Estimates, from a fitted model

For each compound: ML-estimated band gap E_g [electron volts]; ML-estimated modulus of compression [gigapascals]; ML-estimated mean atomic volume [Å³]
SrTeMo₂O₉ = 3.14, 55, 14.00
CsAu₀.₉Te₀.₁ (space group #221) = 2.29, 14.4, 39.6
KY₀.₉₄La₀.₀₆GeS₄ = 3.14, 27.8, 25.3
Cs2Zn3Te4 = 2.71, 21.7, 34.4
Rb₅Y₁₆HoSe₂₈ = 1.91, 40.9, 29.4
GaCoO₃ = 2.10, 221, 9.30
Zn₀.₈₈Hg₀.₁₂S = 2.75, 74, 20.4
Mn₀.₉Mg₀.₁GeN₂ = 2.73, 163, 12.04
BaSrAg2Sb2 = 0.71, 42.8, 29.4
Sr₂CdOsO₆ = 0.89, 147, 13.41
SrYSiH (space group #156) = 0.74, 51, 22.0
HoIn3S6 = 1.19, 72, 22.0
RbZn₂B₃O₇ = 4.70, 45.7, 12.98
Re₂Se₂O₁₃ = 3.04, 27.9, 14.05
CsPbBr₁.₂I₁.₈ = 2.08, 13.3, 42.9
Rb₂AgBiBr₁.₉₉I₄.₀₁ = 1.99, 19.4, 39.7
Eu0.75Nd0.25YO3 = 3.72, 145, 14.55
Mg0.79Hg0.21S = 2.99, 58, 22.9
Tm0.8Nd0.2FeO3 = 1.99, 185, 11.39
RbHS = 4.42, 14.0, 25.3
La₂Hg₀.₉₇Be₀.₀₃S₄ = 2.33, 64, 24.4
Ba₆Ge₆O₂₄H₁₂ = 5.35, 56, 12.85
Sn₂SbO₁.₉₁Se₀.₀₉I₃ = 1.70, 20.5, 30.2
Ge₀.₅₉Sn₀.₄₁Te (space group #160) = 0.46, 33.2, 29.3